ML estimates for known or invented materials

Sr3Au2In3 (Cmcm); ML-r2SCAN; electrical resistivity at 300 K: 53 μΩ cm
Sc6RhTc4 (I4/mmm); ML-r2SCAN; electrical resistivity at 300 K: 25.1 μΩ cm
Lu6Si2C7 (Fm-3m); ML-r2SCAN; electrical resistivity at 300 K: 56 μΩ cm
HfZr3SnC3 (P3); ML-r2SCAN; electrical resistivity at 300 K: 20.6 μΩ cm
Cr8Mn (I4/mmm); ML-PBEsol+SOC; electrical resistivity at 300 K: 41.7 μΩ cm
Sc7Fe2Se2 (Imm2); ML-r2SCAN; electrical resistivity at 300 K: 183 μΩ cm
CuAgB2Pd2 (Cm); ML-PBEsol; electrical resistivity at 300 K: 14.8 μΩ cm
CaPd2Ag (I4/mmm); ML-r2SCAN; electrical resistivity at 300 K: 5.5 μΩ cm